ML-HSE06 gives InZnF5 (No. 15) a high-frequency dielectric constant ε_∞ of 2.17. ML-HSE06 predicts that BaLaMnS4 (Cmcm) has an estimated energy gap of 0.00 eV. ML-r2SCAN gives the (110) surface of Co2IrSn (Fm-3m) a r2SCAN-calculated chlorine adsorption energy ΔE_Cl of -1.29 eV. ML-HSE06 + spin-orbit coupling predicts that the In0.625Al0.25Ga0.125As–Al0.375Ga0.625As0.5625Sb0.4375 heterointerface (substrate: InP(001)) (remark: this method failed a lab check) has a conduction band offset E_c(Al0.375Ga0.625As0.5625Sb0.4375) − E_c(In0.625Al0.25Ga0.125As) of 0.59 eV. ML-r2SCAN with HSE06's shift predicts that a-As30Ga48Se22 (remark: a learned potential made the glass; this method failed a lab check) has an estimated E_g (Tauc) of 1.08 eV. ML-r2SCAN+U gives Fe3ZnNb4O15 (No. 28) an incompressibility of 176 GPa. ML-PBEsol predicts that Sn4Ga9InSc3Mg (No. 148) has a G of 22.3 GPa. ML-r2SCAN predicts that WMo2Ni6Mg9 (No. 65) has an electron-phonon resistivity at 300 K of 34.6 uOhm cm. ML-r2SCAN gives a-W0.77Zr0.19Si0.04O2.77 (remark: a learned potential made the glass) a static dielectric constant ε_0 of 11.1. ML-r2SCAN predicts that a-La0.4N0.6 (remark: a learned potential made the glass) has a mass per unit volume of 6.09 g/cm^3. ML-r2SCAN gives the Al_Mg–Mg_Al double antisite in Al2Mg (No. 227) (charge: 0) a site-exchange energy for two neighboring atoms of 0.90 eV. ML-r2SCAN gives InPt5 (No. 12) a formation energy per atom of -0.25 eV/atom.